# Neural-network predictions for known or invented materials (not calculations)

Mo₃S₄ [P-1], (01-1) facet by ML-RPBE => DFT-RPBE adsorption energy E_ads of H 0.13 eV
CaSr₂Ge₆O₁₅ [Pnma] by ML-r2SCAN+rVV10 => bulk modulus B_0 93 GPa